* a-Ge₃₄Te₂₀Se₄₆ (at.%): ML-r2SCAN+D3 (remark: a learned potential made the glass) energy of formation (E_form) -0.1 eV per atom
* a-Ga₆Ge₃As₁₆Se₇₅ (at.%): ML-r2SCAN+D3 (remark: a learned potential made the glass) energy of formation (E_form) -0.1 eV per atom
* a-(SiO₂)₀.₈₈₃(Y₂O₃)₀.₀₆₁(Ta₂O₅)₀.₀₅₆: ML-r²SCAN (remark: a learned potential made the glass) energy of formation (E_form) -3.0 eV per atom
* a-Ti₀.₄₄Si₀.₃₁Sc₀.₂₅O₁.₇₁₁N₀.₁₀₉: ML-r²SCAN (remark: a learned potential made the glass) energy of formation (E_form) -3.0 eV per atom
* a-Si₀.₈Ta₀.₁₃Y₀.₀₇O₁.₂₃₆N₀.₅₃: ML-r²SCAN (remark: a learned potential made the glass) energy of formation (E_form) -2.3 eV per atom
* a-As₃₉Te₄₈S₁₃ (at.%): ML-r2SCAN+D3 (remark: a learned potential made the glass) energy of formation (E_form) 0.1 eV per atom
* a-As₂₉Sb₁₇Se₅₄ (at.%): ML-r2SCAN+D3 (remark: a learned potential made the glass) energy of formation (E_form) -0.1 eV per atom
* a-Ga₃₆Si₃₄S₃₀ (at.%): ML-r2SCAN+D3 (remark: a learned potential made the glass) energy of formation (E_form) -0.4 eV per atom
* amorphous Si57Ga36Sr7 oxide: ML-r²SCAN (remark: a learned potential made the glass) energy of formation (E_form) -2.7 eV per atom
* amorphous Sc45Si37Al14Y4 oxide: ML-r²SCAN (remark: a learned potential made the glass) energy of formation (E_form) -3.3 eV per atom
* a-(SiO₂)₀.₇₆₁(La₂O₃)₀.₁₃₆(TiO₂)₀.₁₀₂: ML-r²SCAN (remark: a learned potential made the glass) energy of formation (E_form) -3.1 eV per atom
* a-Si₀.₅₁Y₀.₃₈Ta₀.₁₁O₁.₀₅₂N₀.₅₄₂: ML-r²SCAN (remark: a learned potential made the glass) energy of formation (E_form) -2.6 eV per atom